# Machine-learning estimates for known or invented materials

ML-r2SCAN+rVV10 with HSE06 band edges run on ML MoSSe (S side down) in contact with Ru(0001) (remark: this method failed a lab check) finished: electron barrier = 0.64 eV
ML-r2SCAN+rVV10 with HSE06 band edges run on ML MoSe2 in contact with Pt(110) (remark: this method failed a lab check) finished: electron barrier = 0.94 eV
ML-r2SCAN+rVV10 with HSE06 band edges run on ML ZrNCl in contact with Sn(100) (remark: this method failed a lab check) finished: electron barrier = 0.19 eV
ML-r2SCAN+rVV10 with HSE06 band edges run on ML HfSe2 in contact with Ir(110) (remark: this method failed a lab check) finished: electron barrier = 0.42 eV